Estimates only: a machine-learned model predicted what each named method would give, and no value below is a calculation or measurement. Some random noise has been added.

The ML-r2SCAN+rVV10 prediction for the relaxed separation work of the interface between Ta(110) and B-type pentoxide-type Nb2O5(111) containing N at 1/2 monolayer coverage (remark: this method failed a lab check: a work of adhesion's change between two substrates) is 1.75 J/m².
For a system consisting of the Ru(0001)/rhombohedral perovskite-type LaAlO3(10-10) boundary decorated with 14.3 atoms of S per square nanometre (remark: not checked against measurements), the ML-r2SCAN work of adhesion (energy per area to part the interface into relaxed surfaces, leaving the impurity where the energy is lower) is 0.1 J/m².
The ML-r2SCAN+rVV10 value of the relaxed film-substrate work of separation for the Nb(110)-on-B-ended Ta2B(001) (CuAl2 structure) interface carrying O at a coverage of 0.89 ML (remark: this method has passed no lab check, and failed one on pairs that react) is about 1.0 J/m2.
Method: ML-r2SCAN; property: work of separation (relaxed separated slabs minus the joined interface, per unit area, with the impurity on its preferred side); structure: the Co(0001)/HfO2(111) (baddeleyite structure) interface with a sheet density of 1.2e15 N atoms per cm² (remark: not checked against measurements); value: about 0.0 J/m².
Property: relaxed work of separation (cost per unit area of detaching the film, with the impurity on the more favourable face); system: Ir(111) deposited over 5.5e14 N atoms per square centimetre on rock salt-type TiN(110) (remark: this method has passed no lab check, and failed one on pairs that react); ML-r2SCAN+rVV10 value: 2.8 J/m2.
The ML-r2SCAN+rVV10 number for the impurity-modified work of separation of Ni(111) on SnO2(110) (rutile structure) with O at 9.3 atoms per nm² trapped beneath the film (remark: this method failed a lab check: a work of adhesion's change between two substrates) is 0.79 J/m².
The table lists the ML-r2SCAN work of adhesion (energy per area to part the interface into relaxed surfaces, leaving the impurity where the energy is lower) for CuAu(101) bonded to cuprite-type Cu2O(111) with H at a dose of 6.5e14 cm^-2 in between (remark: not checked against measurements) as 0.78 J/m².
For reference, the ML-r2SCAN work of separation for the Rh(001)/SiO2(0001) (quartz structure) junction incorporating 12.6 atoms of S per square nanometre (remark: not checked against measurements) is 0.2 J/m2.
For the interfacial work of separation (both surfaces relaxed, impurity retained by the one that binds it more strongly) of Rh(111) on Li2O(111) (antifluorite structure) with 3.7 atoms of Ti per square nanometre trapped beneath the film (remark: not checked against measurements), ML-r2SCAN yields 1.78 J/m².
ML-r2SCAN | the interface between Au(001) and CaMoO4(001) (scheelite structure) containing an amount of H equivalent to 0.92 ML (remark: not checked against measurements) | work of separation | about 0.1 J/m2
Note on TiAl(101) bonded to Pd-ended PdCoO2(0001) (delafossite structure) with 0.20 ML of H in between (remark: not checked against measurements): relaxed work of separation with ML-r2SCAN is 4.2 J/m².
We report the ML-r2SCAN relaxed separation energy per unit area for an overlayer of Cu3Au(111) on VB(101) (CrB structure) with 7.4 atoms of B per square nanometre at the buried interface (remark: not checked against measurements) as 2.7 J/m².
The value we adopt for the ML-r2SCAN+rVV10 relaxed work of separation of the Rh(001)/AlF3(10-10) (rhombohedral trifluoride structure) stack with Ti at a dose of 1.3e15 cm^-2 between the layers (remark: this method failed a lab check: a work of adhesion's change between two substrates) is about 1.35 J/m².
Next is α-cristobalite-type SiO2(111) covered first with a sheet density of 7.6e14 F atoms per cm² and then with Ag(001) (remark: this method failed a lab check: a work of adhesion's change between two substrates), where ML-r2SCAN+rVV10 puts the relaxed separation energy per unit area at about 0.9 J/m².
